Predictions of a model fitted to DFT for possibly hypothetical materials (not simulated directly).

With ML-r2SCAN+rVV10 with HSE06 band edges, we obtain for a Nb-on-Mg substitution in ordered Mg0.5Cd0.5Se (space group P-4m2) (remark: further charges may be stable) a transition level above valence band (+1/0) of 1.80 eV.
Calculations on an I interstitial in Cs3IO5 (space group Cmcm) with ML-DD-RSH-CAM (remark: further charges may be stable) yield a transition level above valence band (+1/0) of 4.02 eV.
With ML-r2SCAN with HSE06 band edges, we obtain for an As-on-Si substitution in Fe2TiSi (space group Fm-3m) (remark: further charges may be stable) a transition level above valence band (+1/0) of 1.81 eV.
Calculations on a Ge-on-P substitution in Sr2Cd2P3 (space group R-3m) with ML-HSE06 (remark: further charges may be stable) yield a transition level above valence band (+1/0) of 0.14 eV.
Calculations on a Cl-on-O substitution in AgTeO4 (space group P-1) with ML-r2SCAN with HSE06 band edges (remark: further charges may be stable) yield a transition level above valence band (+1/0) of 1.35 eV.
Calculations on a Cu-on-Zn substitution in zinc phosphide (Zn3P2) (space group Ia-3) with ML-HSE06 (remark: further charges may be stable) yield a transition level above valence band (+1/0) of 0.03 eV.
With ML-r2SCAN with HSE06 band edges, we obtain for a Nd-on-Sr substitution in Sr3B2S6 (space group C2/c) (remark: further charges may be stable; 4f levels left out) a transition level above valence band (+1/0) of 2.57 eV.
With ML-r2SCAN with HSE06 band edges, we obtain for Al on Be's site in BeSe (space group F-43m) (remark: further charges may be stable) a transition level above valence band (+1/0) of 3.39 eV.
Calculations on a Nb-on-Zr substitution in lanthanum zirconate (La2Zr2O7) (space group Fd-3m) with ML-HSE06 (remark: further charges may be stable) yield a transition level above valence band (+1/0) of 4.18 eV.
With ML-r2SCAN with HSE06 band edges, we obtain for a Si-on-Ga substitution in Sr2GaGeN (space group P21/m) (remark: further charges may be stable) a transition level above valence band (+1/0) of 0.45 eV.
With ML-r2SCAN with HSE06 band edges, we obtain for a S monovacancy in Ag2MgSnS4 (space group Pc) (remark: further charges may be stable) a transition level above valence band (+1/0) of 0.56 eV.
Calculations on a Ga monovacancy in AgZn2GaTe4 (space group I-42m) with ML-r2SCAN with HSE06 band edges (remark: further charges may be stable) yield a transition level above valence band (+1/0) of 0.25 eV.
With ML-r2SCAN with HSE06 band edges, we obtain for a Mg-on-Li substitution in lithium niobate (LiNbO3) (space group R3c) (remark: further charges may be stable) a transition level above valence band (+1/0) of 4.39 eV.
With ML-r2SCAN with HSE06 band edges, we obtain for a Si-on-B substitution in tetragonal sodium borohydride (space group P42/nmc) (remark: further charges may be stable) a transition level above valence band (+1/0) of 5.22 eV.
Calculations on S on Zn's site in MgZn3S4 (space group P-43m) with ML-HSE06 (remark: further charges may be stable) yield a transition level above valence band (+1/0) of 0.79 eV.
With ML-HSE06, we obtain for a Mg-on-Al antisite defect in RbMgAlS3 (space group Cmcm) (remark: further charges may be stable) a transition level above valence band (+1/0) of 0.42 eV.
Calculations on a Co-on-Ba substitution in barium zirconate (BaZrO3) (space group R-3c) with ML-HSE06 (remark: further charges may be stable) yield a transition level above valence band (+1/0) of 1.14 eV.
With ML-r2SCAN+rVV10 with HSE06 band edges, we obtain for an O interstitial in calcium orthogermanate (Ca2GeO4) (space group Fddd) (remark: further charges may be stable) a transition level above valence band (+1/0) of 1.08 eV.
Calculations on a Cr-on-As substitution in GeSi2As3 (space group C2/m) with ML-HSE06 (remark: further charges may be stable) yield a transition level above valence band (+1/0) of 0.01 eV.
With ML-HSE06, we obtain for Fe on Mg's site in MgAl2SiN4 (space group I-42m) (remark: further charges may be stable) a transition level above valence band (+1/0) of 2.19 eV.
With ML-r2SCAN with HSE06 band edges, we obtain for a Li-on-Ca antisite defect in Li4CaCr3O12 (space group I-42d) (remark: further charges may be stable) a transition level above valence band (+1/0) of 0.83 eV.
Calculations on O vacancy in LiAc2AgO4 (space group P4/mmm) with ML-HSE06 (remark: further charges may be stable) yield a transition level above valence band (+1/0) of 2.12 eV.
With ML-r2SCAN+rVV10 with HSE06 band edges, we obtain for a F-on-S substitution in Bi2AsS2 (space group C2/m) (remark: further charges may be stable) a transition level above valence band (+1/0) of 0.63 eV.
With ML-r2SCAN with HSE06 band edges, we obtain for a Ti-on-Al substitution in Ca3Al2Si3O12 garnet (remark: further charges may be stable) a transition level above valence band (+1/0) of 4.01 eV.
With ML-HSE06, we obtain for a Se interstitial in Be3CoSe4 (space group I-42m) (remark: further charges may be stable) a transition level above valence band (+1/0) of 0.41 eV.
Calculations on Si on Ga's site in GaAlP2 (space group I-42d) with ML-HSE06 (remark: further charges may be stable) yield a transition level above valence band (+1/0) of 2.25 eV.
Calculations on a Ni-on-As substitution in ordered ZnGeAs0.5P1.5 (space group C2) with ML-HSE06 (remark: further charges may be stable) yield a transition level above valence band (+1/0) of 0.01 eV.
With ML-HSE06, we obtain for Nb on Hf's site in Hf3ZrO8 (space group I-42m) (remark: further charges may be stable) a transition level above valence band (+1/0) of 3.97 eV.
Calculations on an O monovacancy in C20H15NO3 (space group P-1) with ML-r2SCAN with HSE06 band edges (remark: further charges may be stable) yield a transition level above valence band (+1/0) of 0.52 eV.
With ML-HSE06, we obtain for a Cl-on-O substitution in Ca3In2O6 (space group I4/mmm) (remark: further charges may be stable) a transition level above valence band (+1/0) of 2.52 eV.
With ML-r2SCAN with HSE06 band edges, we obtain for a Mo-on-vanadium substitution in Li2VO2(SbO4) (space group P-1) (remark: further charges may be stable) a transition level above valence band (+1/0) of 3.39 eV.
With ML-r2SCAN+rVV10 with HSE06 band edges, we obtain for Nb on Hf's site in HfS2 (space group R-3m) (remark: further charges may be stable) a transition level above valence band (+1/0) of 1.02 eV.